Output of a DFT surrogate for known or invented materials (not calculations).

Within ML-r2SCAN+rVV10, the (010) surface of SrPdS2 (Cmcm) (from the bulk band edges) is found to have a VBM depth below vacuum of 3.81 eV.

Within ML-r2SCAN+rVV10, K2Ca3Ag4Cl9F3 (C2/c) is found to have an effective hole mass of 4.5 m₀.

Within ML-r2SCAN, an iron tetraboride contact on boron arsenide (001) is found to have an interfacial energy of 1.83 J m-2.

Within ML-r2SCAN, a largely disordered Cu3Ba/zirconia gate stack, with 7 interfacial O atoms per nm² (remark: a learned potential made the glass) is found to have a work of separation with slabs frozen at the interface geometry of 2.77 J m-2.

Within ML-r2SCAN+rVV10, CrTe2 (C2/m) is found to have an orientation-averaged linear expansion coefficient α(300 K) of 14.0 ppm/K.

Within an ML model of a learned potential, amorphous Ta10As25Sb22Te43 (at.%) is found to have a density of 5.76 g/cm3.

Cu3RuO3 (Pmm2) was studied in ML-r2SCAN, where its formation enthalpy equals -0.64 eV/atom.

NiRhAs (P4mm) was studied in ML-r2SCAN, where its shear modulus μ equals 62 GPa.